Au(001) in contact with TiC(110)
functional: ML-r2SCAN+rVV10
remark: this method failed a lab check
work of separation: 2.89 J/m2

Sr₂Ge₂S₅ [P2₁/c, No. 14]
functional: ML-r²SCAN
bulk modulus: 36.8 GPa

ZrO₂(100) [P4₂/nmc]/SeO₂(100) [P4₂/mbc]
functional: ML-r2SCAN+rVV10
remark: this method failed a lab check
work of separation: 0.47 J/m2

PbSnO₃–KNbO₃ heterointerface, pseudomorphic on KTa₀.₅Sb₀.₅O₃(001)
functional: an ML model of a dielectric-dependent hybrid + spin-orbit coupling
remark: this method failed a lab check
conduction-band edge of the second layer above that of the first layer: -0.67 eV